ML estimates for known or invented materials (not simulated directly)

ML-r²SCAN run on amorphous W56Mg32Si12 (at.%) (remark: a learned potential made the glass) finished: density = 10.8 g/cm³
ML-r2SCAN+rVV10 run on amorphous As10Te38Se52 (at.%) (remark: a learned potential made the glass) finished: density = 5.0 g/cm³
ML-r2SCAN+rVV10 run on amorphous Sb45Se55 (at.%) (remark: a learned potential made the glass) finished: density = 5.3 g/cm³
ML-r2SCAN+rVV10 run on amorphous Ti94Y6 oxynitride with 6% N (remark: a learned potential made the glass) finished: density = 4.1 g/cm³
ML-r2SCAN+rVV10 run on amorphous In18As31Se51 (at.%) (remark: a learned potential made the glass) finished: density = 5.0 g/cm³
ML-r2SCAN+rVV10 run on amorphous Fe61Si31Mg8 oxide (remark: a learned potential made the glass) finished: density = 3.8 g/cm³
ML-r2SCAN+rVV10 run on amorphous La0.6B0.4O0.644N0.571 (remark: a learned potential made the glass) finished: density = 5.4 g/cm³
ML-r2SCAN+rVV10 run on amorphous Ga2O3–In2O3–ZnO (65.2 mol% Ga2O3, 13.4 mol% In2O3, 21.4 mol% ZnO) (remark: a learned potential made the glass) finished: density = 5.5 g/cm³
ML-r2SCAN+rVV10 run on amorphous (SiO2)0.59(B2O3)0.205(MgO)0.205 (remark: a learned potential made the glass) finished: density = 2.2 g/cm³
ML-r2SCAN+rVV10 run on amorphous (Li2O)0.429(HfO2)0.3(SiO2)0.186(ZrO2)0.086 (remark: a learned potential made the glass) finished: density = 4.7 g/cm³
ML-r²SCAN run on amorphous Au71Ta7B22 (at.%) (remark: a learned potential made the glass) finished: density = 14.4 g/cm³
ML-r2SCAN+rVV10 run on amorphous (Al2O3)0.47(Ta2O5)0.23(P2O5)0.17(B2O3)0.13 (remark: a learned potential made the glass) finished: density = 4.1 g/cm³